This document contains no calculations or measurements, only machine-learned estimates of what each named method would give. Some random noise has been added.

For the Sb(0001)/β-gallia-type Al₂O₃(100) interface after the addition of F at a coverage of 1.33 ML (remark: this method failed a lab check: a work of adhesion's change between two substrates), the relaxed separation work expected from ML-r2SCAN+rVV10 is 0.28 J/m².
Here the relaxed work of separation for a film of Al(001) on SrVO₃(110) with 5.7e14 atoms/cm² of Si at the interface (remark: this method has passed no lab check, and failed one on pairs that react) is given by ML-r2SCAN+rVV10 as 1.2 J/m².
Density functional theory with ML-r2SCAN meta-GGA puts the separation energy per unit area (after relaxation, impurity kept on the side that minimizes the energy) for TiAl(101) deposited over F at 2/3 monolayer coverage on IrO₂(100) (remark: not checked against measurements) at 3.2 J/m².
Method: ML-r2SCAN+rVV10; property: relaxed interfacial work of separation; structure: Rh(111) on LiNbO₃(112̄0) with 11.4 atoms/nm² of H where the two meet (remark: this method failed a lab check: a work of adhesion's change between two substrates); value: 0.5 J/m².
Modelling NiAl(110)/MoSi₂(001) with C at 0.40 monolayer coverage between film and substrate (remark: this method has passed no lab check, and failed one on pairs that react) with ML-r2SCAN+rVV10, one finds that the relaxed separation energy per unit area is about 2.88 J/m².
For Mo(110) deposited over 1.2e15 atoms/cm² of S on Hf-terminated SrHfO₃(101) (remark: this method failed a lab check: a work of adhesion's change between two substrates), the relaxed work of separation (impurity left on the energetically preferred surface) expected from ML-r2SCAN+rVV10 is 0.86 J/m².
In the case of Ag(111) on Mo-terminated Mo₂B(001) with C impurities at 8.7e14 cm⁻² trapped beneath the film (remark: this method has passed no lab check, and failed one on pairs that react), the work of separation (relaxed separated slabs minus the joined interface, per unit area, with the impurity on its preferred side) from ML-r2SCAN+rVV10 is 2.1 J/m².
With the ML-r2SCAN meta-GGA functional, the relaxed work of adhesion for the V(110)/LaAlO₃(112̄0) interface after the addition of F impurities at 3.7e14 cm⁻² (remark: not checked against measurements) works out to about 2.00 J/m².
For an overlayer of Ta(110) on GaN(101̄0) with F at 12.2 atoms per nm² at the buried interface (remark: not checked against measurements), the ML-r2SCAN meta-GGA relaxed work of adhesion is about 0.17 J/m².
The ML-r2SCAN meta-GGA result for the relaxed separation work (lower of the values for leaving the impurity on the film or on the substrate) of Os(0001) deposited over 13.5 atoms/nm² of S on BeO(112̄0) (remark: not checked against measurements) is 0.0 J/m².
With exchange and correlation described by ML-r2SCAN meta-GGA, the separation energy per unit area (after relaxation, impurity kept on the side that minimizes the energy) for Ni(111) on N-terminated Ta₂N(1̄21̄1) with S at an areal density of 4.9 nm^-2 between them (remark: not checked against measurements) is 1.89 J/m².
